Surrogate-model predictions

Formula; Space group; System; Theory; Remark; (-/2-) level relative to the valence band maximum [eV]
monoclinic HfO2; P21/c; Mn on Hf's site next to Ti on Hf's site; surrogate DFT-HSE06; shallow levels aren't counted; 2.78